(10-14) Cu$_3$Pd$_4$ surface in R-3, No. 148 by ML-r2SCAN -> work function 4.9 eV